amorphous Ge7As6Se55Te32 by an ML model of a learned potential → density 4.72 g/cm³
RbLi3V2Te2O12 (C2, No. 5), migration of the tellurium vacancy, ion charge: 3, path: the easiest by ML-r2SCAN on a learned potential's paths → migration barrier 1.96 eV
Ba2TiO4 (001) (P21/m, No. 11), from the bulk band edges by ML-r2SCAN+rVV10 → ionization potential 4.51 eV
KNaHfF6 (I4/mmm, No. 139) by ML-r2SCAN → shear modulus 18.1 GPa
In0.1875Al0.125Ga0.6875As/Ge heterojunction, coherently strained to (110)-oriented Ge by ML-HSE06 + spin-orbit coupling (remark: this method failed a lab check) → electron barrier from the first layer into the second 0.01 eV
KLiPuSe3 (Cmcm, No. 63) by ML-r2SCAN+rVV10 → estimated band gap 0.46 eV
Zn3Be2O5 (P3m1) by ML-r2SCAN → static dielectric constant 8.7
Zn0.875Mg0.125Se/In0.5625Al0.4375As0.625P0.375 on InP(001) by ML-HSE06 + spin-orbit coupling (remark: this method failed a lab check) → electron barrier from the first layer into the second 0.02 eV
CuSiO3 (Pmma, No. 51) by ML-PBEsol+U → electronic permittivity 3.38
Rb2ZnMnF6 (Fm-3m) by ML-r2SCAN+U and HSE06 → electronic permittivity 2.31
La3Bi5 (Fdd2) by ML-r2SCAN+rVV10 → plasma frequency 2.01 eV
Rb2WO4 (C2/m, No. 12), N(O) by ML-HSE06 (remark: further charges may be stable) → transition level above valence band (0/-1) 3.07 eV